Values estimated by a neural network for known or invented materials (not simulated directly):

According to ML-HSE06, monoclinic Cs3Mo2O8H (C2/m, monoclinic) has a predicted E_gap of 5.79 eV.
At the ML-HSE06 level, tetragonal Mn3Mo3PtN25 (P-4m2, tetragonal) shows a predicted E_gap of 0.22 eV.
At the ML-HSE06 level, monoclinic K3Pa2UN6 (C2/m, monoclinic) shows a predicted E_gap of 2.89 eV.
According to ML-HSE06, Ga3Ru2Au4O14 (Amm2) has a predicted E_gap of 0.77 eV.
At the ML-DD-r2SCANH with spin-orbit coupling level, orthorhombic KGeTaO5 (Pna21, orthorhombic) shows a predicted E_gap of 6.95 eV.
According to ML-HSE06, orthorhombic RbGaGeO4 (Pna21, orthorhombic) has a predicted E_gap of 5.19 eV.
According to ML-HSE06 with spin-orbit coupling, tetragonal MgGa3GeP5 (I-42d, tetragonal) has a predicted E_gap of 2.05 eV.
According to ML-G0W0 with spin-orbit coupling, triclinic Ru15SiO32 (P1, triclinic) has a predicted E_gap of 0.62 eV.